tetragonal Cs3HoF6 in I4/m by ML-r2SCAN shifted to the HSE06 gap (remark: 4f levels left out) → predicted absorption onset relative to the band gap 0.30 eV